Neither calculated nor measured, every value below is a machine-learned model's estimate of what the named method would find. Some random noise has been added.

Within the surrogate HSE06 approximation, the binding energy (cost of moving the two defects far apart, all species neutral) for an extra Zn atom between lattice sites and Sb occupying one Zn site on neighbouring sites in wurtzite ZnO takes the value about -0.3 eV.
Within surrogate r2SCAN, the segregation energy (negative when the best interface site is more stable than a site inside the semiconductor) for a single C interstitial at the buried interface of PdGa (relaxed from COD 8103055)-covered Si(001) (remark: an idealized interface) comes to about -1.9 eV.
Using surrogate r2SCAN+rVV10, we find that the work of separation (relaxed, with the impurity staying on whichever surface gives the lower energy) for Au(111) on Pd-ended PdCoO2(0001) (delafossite structure) with 8.3e14 atoms/cm² of Si trapped beneath the film (remark: this method has passed no lab check, and failed one on pairs that react) is 3.0 J/m².
The surrogate r2SCAN impurity-modified work of separation for the Au(111)/NiGe(011) (MnP structure) stack with 2.8 atoms of N per square nanometre between the layers (remark: not checked against measurements) is 1.0 J/m².
Q: What is the surrogate HSE06 pair binding energy (neutral charge states, negative if unbound) for Br at a site normally held by Si paired with a single Na interstitial at nearest-neighbour distance in Si (Fd-3m)? A: about 1.44 eV.
When the interface between Cu3Au(111) and CrB-type VB(101) containing a sheet density of 1.0e15 F atoms per cm² (remark: this method has passed no lab check, and failed one on pairs that react) is treated with surrogate r2SCAN+rVV10, the impurity-modified work of separation is 0.5 J/m².
Our surrogate HSE06 estimate of the binding energy (separated minus paired, all defects neutral) for one Sb atom in place of a host As atom directly beside the Si-on-As substitution in zinc-blende BAs is about 0.5 eV.
With surrogate HSE06, the interstitial-to-cluster binding energy for interstitial Hf added to a vacancy decorated with three Bi on adjacent substitutional sites in Si (remark: all defects neutral) is 1.40 eV.
Turning to Pt(111) on MgO(110) (rock salt structure) with 12.6 atoms of B per square nanometre between them (remark: not checked against measurements), the surrogate r2SCAN relaxed adhesion energy (work per area to split the interface, minimized over which surface keeps the impurity) amounts to 2.9 J/m2.
Estimated work of separation after relaxation for an overlayer of NiAl(110) on B-ended aluminium diboride-type ZrB2(0001) with B at 0.62 monolayer coverage at the buried interface (remark: this method has passed no lab check, and failed one on pairs that react) (surrogate r2SCAN+rVV10): 3.1 J/m².
With exchange and correlation described by surrogate r2SCAN+rVV10, the film-substrate work of separation (including relaxation, with the impurity remaining on the surface where it is more stable) for Sn(100)/Pd2Si(11-21) (Fe2P structure) with 1.4e15 Zr atoms per square centimetre between film and substrate (remark: this method has passed no lab check, and failed one on pairs that react) is 3.2 J/m².
